crystal	symmetry	case	method	remark	ionization potential [eV]
(110) cubic SrMo<sub>2</sub>O<sub>7</sub> surface	Pa-3, no. 205	from the bulk band edges	ML-HSE06 hybrid DFT	-	9.5
(111) orthorhombic NH<sub>4</sub>LiBeF<sub>4</sub> surface	Pna2<sub>1</sub>, no. 33	from the bulk band edges	ML-HSE06 hybrid DFT	-	9.6
(021) monoclinic Zn<sub>12</sub>W<sub>11</sub>TeO<sub>48</sub> surface	C2, no. 5	from the bulk band edges	ML-r2SCAN meta-GGA	-	8.0
(101) orthorhombic C<sub>7</sub>H<sub>8</sub>N<sub>2</sub>O<sub>3</sub> surface	Pnma, no. 62	from the bulk band edges	ML-HSE06 hybrid DFT	-	6.4
Te3Mn2O8	R-3m	(01-12) surface, from the bulk band edges	ML-r2SCAN+U	-	5.4
(100) cubic Zn<sub>4</sub>Te<sub>3</sub>Se surface	P-43m, no. 215	from the bulk band edges	ML-r2SCAN+rVV10	-	5.3
(112) tetragonal Ca<sub>3</sub>SiO<sub>5</sub> surface	I4/mcm, no. 140	from the bulk band edges	ML-r2SCAN meta-GGA	-	3.2
(01-11) trigonal Pb<sub>3</sub>TeSe<sub>2</sub> surface	P-3m1, no. 164	from the bulk band edges	ML-r2SCAN meta-GGA	-	4.4
(10-11) rhombohedral K<sub>2</sub>Pb(CO<sub>3</sub>)<sub>2</sub> surface	R-3m, no. 166	from the bulk band edges	ML-r2SCAN meta-GGA	-	5.0
Ca2BiO2(PO4)	Cmc21	(010) surface, from the bulk band edges	ML-HSE06 hybrid DFT	-	7.5
(001) orthorhombic SrAl<sub>2</sub>O<sub>4</sub> surface	Pnma, no. 62	from the bulk band edges	ML-HSE06 hybrid DFT	-	7.0
(110) tetragonal DyAgSe<sub>2</sub> surface	I4<sub>1</sub>md, no. 109	from the bulk band edges	ML-HSE06 hybrid DFT	4f levels left out	5.3
CsAg2PSe3S	Ama2	(010) surface, from the bulk band edges	ML-HSE06 hybrid DFT	-	5.1
(101) tetragonal BiOF surface	P4/nmm, no. 129	from the bulk band edges	ML-HSE06 hybrid DFT	-	6.8
(101) orthorhombic SrMgSn surface	Pnma, no. 62	from the bulk band edges	ML-HSE06 hybrid DFT	-	2.7
(0001) trigonal Nd<sub>3</sub>CuGeS<sub>7</sub> surface	P3m1, no. 156	from the bulk band edges	ML-r2SCAN meta-GGA	4f levels left out	5.6
Ca3Ga2N4	C2/c	(100) surface, from the bulk band edges	ML-HSE06 hybrid DFT	-	2.7
BiCl3	R3m	(0001) surface, from the bulk band edges	ML-r2SCAN+rVV10	-	7.8
(101) orthorhombic Mg<sub>3</sub>InP<sub>3</sub> surface	Pnma, no. 62	from the bulk band edges	ML-HSE06 hybrid DFT	-	4.3
(10-12) hexagonal NaBaSb surface	P6<sub>3</sub>/mmc, no. 194	from the bulk band edges	ML-HSE06 hybrid DFT	-	3.3
(001) monoclinic Sc<sub>2</sub>Ge<sub>2</sub>Te<sub>5</sub> surface	C2/m, no. 12	from the bulk band edges	ML-r2SCAN+rVV10	-	4.9
(100) orthorhombic Be<sub>2</sub>B<sub>2</sub>O<sub>5</sub> surface	Imm2, no. 44	from the bulk band edges	ML-HSE06 hybrid DFT	-	8.6
(100) tetragonal Ba<sub>2</sub>CaIn<sub>2</sub>O<sub>6</sub> surface	I4/mmm, no. 139	from the bulk band edges	ML-r2SCAN meta-GGA	-	4.2
TiMnTeO6	C2/c	(10-1) surface, from the bulk band edges	ML-r2SCAN+U	-	6.4